Properties predicted by machine learning:

According to ML-DFT (r2SCAN), tetragonal Sr2SiO4 in I4/mmm has a Tr(κ_L)/3 of the isotopically pure material at room temperature (BTE, r2SCAN functional) of 12.7 W/m·K.
According to ML-DFT (r2SCAN), monoclinic K5Y2Si4O13F in P2_1/m (at a temperature of 300 K) has a κ_L (isotopically pure) of 1.42 W/m·K.
According to ML-DFT (r2SCAN), ScAl2CON in R-3m (at 300 K) has a κ_L (isotopically pure) of 29.8 W/m·K.
According to ML-r2SCAN+rVV10, monoclinic BiMo4IrS11 in P2_1/m (at a temperature of 300 K) has a κ_L (isotopically pure) of 11.1 W/m·K.
At the ML-DFT (r2SCAN) level, monoclinic GaVO4 in C2/m (at a temperature of 300 K) shows a κ_L (isotopically pure) of 5.1 W/m·K.
At the ML-DFT (r2SCAN) level, tetragonal Mg3SrO4 in P4/mnc shows a Tr(κ_L)/3 of the isotopically pure material at room temperature (BTE, r2SCAN functional) of 7.4 W/m·K.
According to ML-DFT (r2SCAN), Mg2B2O5 in P-1 (temperature: 300) has a Tr(κ_L)/3 of the isotopically pure material at room temperature (BTE, r2SCAN functional) of 10.8 W/m·K.
According to ML-DFT (r2SCAN), trigonal ordered BaCd0.5Zn0.5OTe in P3m1 (at a temperature of 300 K) has a κ_L (isotopically pure) of 2.64 W/m·K.
At the ML-r2SCAN+rVV10 level, tetragonal Sr4As2S in I-42d shows a Tr(κ_L)/3 of the isotopically pure material at room temperature (BTE, r2SCAN functional) of 1.44 W/m·K.
At the ML-DFT (r2SCAN) level, monoclinic Na2Hf2Cu2Pd2S9 in P2_1/m shows a Tr(κ_L)/3 of the isotopically pure material at room temperature (BTE, r2SCAN functional) of 1.32 W/m·K.
According to ML-DFT (r2SCAN), RbAg2SbS4 in P21/c (temperature: 300) has a Tr(κ_L)/3 of the isotopically pure material at room temperature (BTE, r2SCAN functional) of 0.320 W/m·K.
According to ML-DFT (r2SCAN), LiGaSiO4 in R3 (at 300 K) has a κ_L (isotopically pure) of 9.7 W/m·K.
According to ML-DFT (r2SCAN), tetragonal BScO3 in I4/mcm has a Tr(κ_L)/3 of the isotopically pure material at room temperature (BTE, r2SCAN functional) of 11.4 W/m·K.
According to ML-r2SCAN+rVV10, Ag6SbAsS6 in R3 has a Tr(κ_L)/3 of the isotopically pure material at room temperature (BTE, r2SCAN functional) of 0.38 W/m·K.
At the ML-r2SCAN+rVV10 level, Sc2S3 in P-1 shows a Tr(κ_L)/3 of the isotopically pure material at room temperature (BTE, r2SCAN functional) of 4.9 W/m·K.
According to ML-DFT (r2SCAN), SmMnAsO in P4/nmm (at 300 K) has a κ_L (isotopically pure) of 10.1 W/m·K.